Estimates, from a fitted model

For each compound: ML-estimated phonon thermal conductivity [W m⁻¹ K⁻¹]; ML-estimated shear modulus [gigapascals]; ML-estimated thermal conductivity [W m⁻¹ K⁻¹]; ML-estimated Young's modulus [GPa]; ML-estimated hardness [gigapascals]
La0.89Fe4Sb12.01As0.01: 1.52 60 1.84 142 4.62
YSiTe3: 1.77 14.9 1.50 37.3 1.83
Cu0.51Ag0.49InTe2 (copper silver indium telluride): 2.02 16.8 1.87 45.1 1.56
intermetallic EuZn2Bi2: 1.92 19.3 2.30 48.6 1.75
intermetallic CoInTa: 5.7 72 7.2 193 7.4
W0.06Tb0.94N (tungsten terbium nitride) [Fm-3m]: 7.6 110 5.8 263 13.2